formula & method & remark & Young modulus [GPa] \\
\hline
amorphous silicon sodium magnesium oxide (Si$_{0.64}$Na$_{0.22}$Mg$_{0.14}$O$_{1.53}$) & ML-r2SCAN+rVV10 & a learned potential made the glass & 62 \\
amorphous niobium tungsten oxide (Nb$_{0.69}$W$_{0.31}$O$_{2.655}$) & ML-r2SCAN+rVV10 & a learned potential made the glass & 46.7 \\